1. I10Na2Pb2Th (P4/nnc, no. 126): ML-r2SCAN+rVV10 electron DOS mass mde 2.03 m_0
2. Al3Ca6F4NbO11 (R-3m, no. 166): ML-r²SCAN electron DOS mass mde 5.4 m_0
3. BaCdNa2O8V2 (P-3, no. 147): ML-r2SCAN+U electron DOS mass mde 11.1 m_0
4. BaZr(PO4)2 (C2/c): ML-r²SCAN electron DOS mass mde 5.4 m_0
5. Mg6CuNi8O16 (Ibca): ML-r2SCAN+U electron DOS mass mde 2.64 m_0
6. H18Mo5O21S2Si6V3 (P1, no. 1): ML-r2SCAN+U+rVV10 electron DOS mass mde 8.8 m_0
7. Al3Li2S6Tl (P1, no. 1): ML-r²SCAN electron DOS mass mde 1.68 m_0
8. Ca5BeCo2PH11 (I4mm): ML-r²SCAN electron DOS mass mde 2.11 m_0
9. AlCrNbO6 (P42nm): ML-r2SCAN+U electron DOS mass mde 5.4 m_0
10. La2S4Zn (Fd-3m, no. 227): ML-r²SCAN electron DOS mass mde 0.30 m_0
11. Cl6Fr2NaV (Fm-3m, no. 225): ML-r2SCAN+U+rVV10 electron DOS mass mde 5.0 m_0
12. BiMgS5V (P21/c, no. 14): ML-r²SCAN electron DOS mass mde 3.4 m_0
13. F6K2Sn (P63mc, no. 186): ML-r²SCAN electron DOS mass mde 0.67 m_0
14. GeS3Zn (Cm, no. 8): ML-r²SCAN electron DOS mass mde 0.38 m_0
15. O4PtRa3 (I4/mmm, no. 139): ML-r²SCAN electron DOS mass mde 2.06 m_0
16. MnO12SrTiV3 (Cc, no. 9): ML-r2SCAN+U electron DOS mass mde 3.9 m_0
17. MgF2 (P42/mnm): ML-r²SCAN electron DOS mass mde 0.54 m_0
18. F6InKZn (P-31c, no. 163): ML-r²SCAN electron DOS mass mde 0.59 m_0
19. P2S8Ti (P-4n2, no. 118): ML-r2SCAN+rVV10 electron DOS mass mde 4.9 m_0
20. ordered Mg0.25Hg0.25Cd0.5Te (I-42m, no. 121): ML-r2SCAN+rVV10 electron DOS mass mde 0.103 m_0
21. Ba2CaGd2CuF14 (C2/c): ML-r²SCAN electron DOS mass mde 21.6 m_0
22. Al3FH10NO13P3Si4 (P-1, no. 2): ML-r2SCAN+rVV10 electron DOS mass mde 0.67 m_0
23. C5H11ZnSeO7S (P21): ML-r2SCAN+rVV10 electron DOS mass mde 11.1 m_0
24. Na4Cu7(PO4)6 (Cm): ML-r2SCAN+U electron DOS mass mde 9.0 m_0